# Predictions of a model fitted to DFT for possibly hypothetical materials

| formula | space group | case | theory | remark | result |
|---|---|---|---|---|---|
| β-Al0.25Ga1.75O3/β-Al0.5In0.5GaO3 on β-In0.25Ga1.75O3(001) | - | - | an ML model of a dielectric-dependent hybrid + SOC | this method failed a lab check | hole barrier from the first layer into the second layer -0.13 eV |
| NiSc on amorphous Al2O3 with 7 O/nm² between them | - | - | ML-r2SCAN | a learned potential made the glass; this method failed a lab check | effective work function 3.55 eV |
| Ba3MgV2CuO5 | C2221 | - | ML-r2SCAN | - | incompressibility 85 GPa |
| amorphous Ag14Ge86 | - | - | ML-r2SCAN+rVV10 | a learned potential made the glass | density 5.95 g/cm3 |
| Ti5Pt7 | C2 | - | ML-HSE06 | - | predicted VBM–CBM gap 0.00 eV |
| Y3Se4 (100) | I-43d | - | an ML model of the study of adsorption in HSE06 (starting from r2SCAN's structures) | - | adsorption energy E_ads of H at the HSE06 level -0.87 eV |
| GaI in bilayer form | - | - | ML-r2SCAN+rVV10 | this method failed a lab check | work of separation 0.218 J/m2 |
| MoTe2Se6 (10-14) | R3 | - | ML-r2SCAN+rVV10 | - | specific surface energy 0.26 J/m2 |
| PdIn3Sc3Mg3 | P4/mmm | - | ML-r2SCAN | - | ħω_p 3.54 eV |
| AlGaSb2(001) contacted by PdBi2 | - | - | ML-r2SCAN with HSE06 band edges | this method failed a lab check | Schottky barrier Φn 0.55 eV |
| Ga2Ag3Sc2 (111) | Cmmm | - | ML-r2SCAN | - | specific surface energy 1.17 J/m2 |
| W20.5Ca14.9O40.7N23.9 glass | - | - | ML-r2SCAN+rVV10 | a learned potential made the glass | energy of formation -2.11 eV per atom |
| Mo3Sr on amorphous ZrO2 | - | - | ML-r2SCAN | a learned potential made the glass | unrelaxed Wad 2.69 J/m2 |
| Rh3RuY2Si4 | P-4m2 | - | ML-r2SCAN | - | ħω_p 4.25 eV |
| TlNb8K7Te8Br32 | P-1 | - | ML-HSE06 | - | predicted VBM–CBM gap 1.60 eV |
| H5O9MnS2 | P21/c | - | ML-HSE06 | - | predicted VBM–CBM gap 3.34 eV |
| ZnS(110) contacted by K | - | - | ML-r2SCAN | - | interfacial energy σ -1.66 J/m2 |
| Mo2Nb5U3C10 | P-31m | - | ML-r2SCAN | - | E_f -0.47 eV per atom |
| RbK5Si12O27 | P321 | - | ML-r2SCAN+rVV10 | - | E_f -2.89 eV per atom |
| SrCaMgCdO4 | C2 | - | ML-r2SCAN | - | shear elastic modulus 59 GPa |
| junction between In0.6875Ga0.3125As0.4375P0.5625 and GaAsSb (Sb fraction 0.5), coherently strained to (001)-oriented Si | - | - | ML-HSE06 + SOC | this method failed a lab check | electron barrier from the first layer into the second layer 0.31 eV |
| Ca2Al22Cr2Ir5Rh | P-6m2 | - | ML-r2SCAN | - | shear elastic modulus 68 GPa |
| interface between crystalline PdMn and Al2O3 | - | - | ML-r2SCAN | a learned potential made the glass | unrelaxed Wad 1.43 J/m2 |
| VBiO4 | P21/c | vacancy-mediated O self-diffusion, ion charge: -2, path: the easiest | ML-HSE06 on a learned potential's paths | - | migration energy 0.60 eV |
| AgGaTe2 | I-42d | (100) surface | ML-r2SCAN+rVV10 | - | specific surface energy 0.53 J/m2 |
| Ti2CuC | P63/mmc | - | ML-r2SCAN | - | resistivity ρ at 300 K 53 μΩ cm |
| Ge2CuSi2O7 | Fddd | - | ML-r2SCAN | without LO-TO splitting | maximum zone-center phonon frequency (no LO-TO splitting) 1115 cm-1 |
| Cu2Si9Pd3Pt2 | Amm2 | - | ML-r2SCAN | - | shear elastic modulus 60 GPa |
| Si28.1K10.4O61.5 glass | - | - | ML-r2SCAN+rVV10 | a learned potential made the glass | density 2.25 g/cm3 |
| AgY4Te | Pnma | neutral vacant Te site, Te-rich | ML-r2SCAN+rVV10 | - | defect formation energy 4.51 eV |
| Zn24.2Y20.6O55.2 glass | - | - | ML-r2SCAN+rVV10 | a learned potential made the glass | energy of formation -2.69 eV per atom |
| Ir2YP2 (001) | P4/nmm | - | ML-r2SCAN | - | electron work function 4.58 eV |